K4Cu4OCl10 (C2/c), temperature: 300 by ML-DFT-r2SCAN -> mean lattice thermal conductivity with one isotope of each element at 300 K by the Boltzmann equation in r2SCAN 0.40 W/(m K)
aluminum vanadate (P-1, No. 2), at 300 K by ML-DFT-r2SCAN -> isotopically pure lattice thermal conductivity 7.9 W/(m K)
Th3Ni3Sb4 (I-43d, No. 220) by ML-DFT-r2SCAN -> mean lattice thermal conductivity with one isotope of each element at 300 K by the Boltzmann equation in r2SCAN 3.3 W/(m K)
HgZn3Te4 (P-62m, No. 189) by ML-DFT-r2SCAN -> mean lattice thermal conductivity with one isotope of each element at 300 K by the Boltzmann equation in r2SCAN 2.39 W/(m K)